an ML model of the study of adsorption in HSE06 (starting from r2SCAN's structures) predicts that the (01-12) face of Ba2TiB6C3 [R-3m, #166] has an adsorption energy of O by HSE06 of -1.50 eV.
ML-DFT-r2SCAN gives Ni6AuZn2 [C2/m] a formation energy of -0.05 eV/atom.
an ML model of a dielectric-dependent hybrid + spin-orbit coupling predicts that the junction between KNb0.5Ta0.5O3 and NaSbO3 grown on Ba0.5Pb0.5TiO3(001) (remark: this method failed a lab check) has an electron barrier from the first layer into the second of -0.90 eV.
ML-DFT-HSE06 gives Fr2Cs2ZnCoS4 [Cc, #9] an estimated band gap of 3.05 eV.
ML-r2SCAN+rVV10 on a learned potential's paths predicts that Na vacancy migration in NaPaO3 [P-1, #2] (ion charge: 2, path: the easiest) has a migration barrier of 0.76 eV.
ML-HSEsol gives Ag2GeBeS4 [Pmn21] an estimated band gap of 2.17 eV.
ML-HSE06 + spin-orbit coupling predicts that the junction between GaP0.3125As0.6875 and Ga0.8125In0.1875As grown on GaAs(001) (remark: this method failed a lab check) has a hole barrier from the first layer into the second of -0.17 eV.
ML-DFT-r2SCAN predicts that X1-Er2SiO5 has a mean electron effective mass of 0.65 m_e.
an ML model of a dielectric-dependent hybrid + spin-orbit coupling predicts that the junction between LaSc0.25Ga0.75O3 and PbGe0.75Ti0.25O3 grown on AgSbO3(001) (remark: this method failed a lab check) has an electron barrier from the first layer into the second of -2.71 eV.
ML-DFT-r2SCAN gives β-ZrSb2 a phonon-limited resistivity at 300 K of 55 μΩ cm.
ML-DFT-r2SCAN gives the (10-11) surface of Gd20Ga2Cu3Ir6Rh4 [R-3m] a work function of 3.00 eV.
ML-DFT-r2SCAN gives HfZnGaNi [P2, #3] a phonon-limited resistivity at 300 K of 30.0 μΩ cm.
ML-r2SCAN+rVV10 gives Cs4Zn2SnSiTe8 [P4_3, #78] a shear modulus of 9.0 GPa.
ML-DD-RSH-CAM gives a vacant O site (VO) in ScSbO3 [R-3c, #167] (remark: further charges may be stable) a transition level above valence band (0/-1) of 3.18 eV.
ML-DFT-r2SCAN gives melt-quenched amorphous Nb0.43Zr0.27Ta0.16Al0.14O2.23 (remark: a learned potential made the glass) a static dielectric constant of 19.6.
ML-r2SCAN+U on a learned potential's paths gives interstitial W (W_i) diffusion in MgNbWO6 [P2_12_12, #18] (ion charge: 2, path: the easiest) a migration barrier of 1.32 eV.
ML-DFT-r2SCAN gives BaLaCuSi3 [Fmmm, #69] a shear modulus of 54 GPa.
ML-DFT-r2SCAN gives amorphous Fe65B23Zr12 (remark: a learned potential made the glass) a density of 7.13 g/cm³.
ML-DFT-r2SCAN gives ZrPt2Cu2 [C2/m, #12] a plasma frequency of 4.32 eV.
ML-HSE06 + spin-orbit coupling predicts that the junction between Al0.1875Ga0.8125As0.0625P0.9375 and ZnSe0.8125S0.1875 grown on ZnSe(110) (remark: this method failed a lab check) has a hole barrier from the first layer into the second of 0.63 eV.
ML-DFT-HSE06 gives MgSc2GaCoO7 [R3m, #160] (remark: without LO-TO splitting) a highest zone-center phonon frequency of 709 cm-1.
ML-r2SCAN+rVV10 with HSE06 band edges gives the Ag2GeO3(001)/Er2O2Se(0001) interface (remark: 4f levels left out) a valence offset (film less substrate) of -0.97 eV.
ML-r2SCAN+rVV10 with HSE06 band edges predicts that Bi(0001)/RbNdO2(10-14), fit 3 (remark: this method failed a lab check; 4f levels left out) has an electron barrier of 3.06 eV.
ML-DFT-r2SCAN gives amorphous Si52B42K6 oxide (remark: a learned potential made the glass) a static dielectric constant of 4.06.